Machine-learning estimates, not calculations

Crystal, Space group, System, Theory, Remark, Result
monoclinic HfO2, P21/c, Se on O's site next to interstitial C, ML-predicted HSE06 hybrid DFT, shallow levels aren't counted, trap level Et − Ev (0/2−) 3.74 eV
h-boron nitride, No. 194, complex formed by C at the B position and an interstitial Cu atom, ML-predicted HSE06 hybrid DFT, -, Eb (energy released on pairing) for (C(B)–Cu(i))[+] from C(B)[0] + Cu(i)[+] 0.5 eV